Neural-network predictions for real and hypothetical materials.

Calculations on Si35B49C16 glass (density 1.916 g/cm³) with ML-r2SCAN+rVV10 (remark: a learned potential made the glass) yield a formation energy relative to the pure elements of 0.42 eV/atom. With ML-r2SCAN+rVV10, we obtain for Ge60As4Te20Se16 glass (remark: a learned potential made the glass) a formation energy relative to the pure elements of 0.06 eV/atom. Calculations on 75Nb2O5·25In2O3 glass with ML-r2SCAN+rVV10 (remark: a learned potential made the glass) yield a formation energy relative to the pure elements of -2.66 eV/atom. With ML-r2SCAN+rVV10, we obtain for 68.2WO3·9.4P2O5·8.2Y2O3·14.1CaO glass (remark: a learned potential made the glass) a formation energy relative to the pure elements of -2.58 eV/atom. Calculations on amorphous Hf67Si27Zr6 oxide with ML-r2SCAN+rVV10 (remark: a learned potential made the glass) yield a formation energy relative to the pure elements of -3.50 eV/atom. Calculations on Ca25Te42S33 glass with ML-r2SCAN+rVV10 (remark: a learned potential made the glass) yield a formation energy relative to the pure elements of -0.70 eV/atom. With ML-DFT-r2SCAN, we obtain for non-crystalline Zr66Al19Si15 (remark: a learned potential made the glass) a formation energy relative to the pure elements of -0.37 eV/atom. Calculations on W38Te26Se5S31 glass with ML-r2SCAN+rVV10 (remark: a learned potential made the glass) yield a formation energy relative to the pure elements of -0.26 eV/atom. With ML-r2SCAN+rVV10, we obtain for Al0.53Si0.32Ca0.15O1.212N0.248 glass (remark: a learned potential made the glass) a formation energy relative to the pure elements of -2.82 eV/atom. Calculations on 51Al2O3·49In2O3 glass with ML-r2SCAN+rVV10 (remark: a learned potential made the glass) yield a formation energy relative to the pure elements of -2.50 eV/atom. With ML-r2SCAN+rVV10, we obtain for amorphous Zr73Sn16Se11 oxide (remark: a learned potential made the glass) a formation energy relative to the pure elements of -3.13 eV/atom. With ML-r2SCAN+rVV10, we obtain for 51.6SiO2·25.8Nb2O5·22.6HfO2 glass (remark: a learned potential made the glass) a formation energy relative to the pure elements of -3.02 eV/atom. Calculations on 44.8ZnO·21.2In2O3·33.9TeO2 glass with ML-r2SCAN+rVV10 (remark: a learned potential made the glass) yield a formation energy relative to the pure elements of -1.59 eV/atom. With ML-r2SCAN+rVV10, we obtain for 43.9Al2O3·47.5GeO2·8.6HfO2 glass (remark: a learned potential made the glass) a formation energy relative to the pure elements of -2.70 eV/atom. With ML-DFT-r2SCAN, we obtain for non-crystalline Ta44Fe30Co26 (remark: a learned potential made the glass) a formation energy relative to the pure elements of 0.10 eV/atom. Calculations on La0.54Hf0.2Al0.16Si0.1O1.392N0.172 glass with ML-r2SCAN+rVV10 (remark: a learned potential made the glass) yield a formation energy relative to the pure elements of -3.38 eV/atom. Calculations on amorphous B63Mo19Ge9Si9 oxide with ML-r2SCAN+rVV10 (remark: a learned potential made the glass) yield a formation energy relative to the pure elements of -2.43 eV/atom. With ML-DFT-r2SCAN, we obtain for non-crystalline Fe73Al11Cr3B13 (remark: a learned potential made the glass) a formation energy relative to the pure elements of 0.03 eV/atom. Calculations on 47.1Al2O3·52.9CaO glass with ML-r2SCAN+rVV10 (remark: a learned potential made the glass) yield a formation energy relative to the pure elements of -3.28 eV/atom. Calculations on Zr0.63Ti0.37O0.839N0.774 glass with ML-r2SCAN+rVV10 (remark: a learned potential made the glass) yield a formation energy relative to the pure elements of -2.58 eV/atom. With ML-r2SCAN+rVV10, we obtain for Zr26Al9Te32Se33 glass (remark: a learned potential made the glass) a formation energy relative to the pure elements of -0.80 eV/atom. Calculations on amorphous Zr48Hf38La14 oxide with ML-r2SCAN+rVV10 (remark: a learned potential made the glass) yield a formation energy relative to the pure elements of -3.72 eV/atom. With ML-r2SCAN+rVV10, we obtain for amorphous Al40Ni32Si28 oxynitride with 38% N (remark: a learned potential made the glass) a formation energy relative to the pure elements of -2.03 eV/atom. Calculations on As63Te28Se9 glass with ML-r2SCAN+rVV10 (remark: a learned potential made the glass) yield a formation energy relative to the pure elements of 0.11 eV/atom.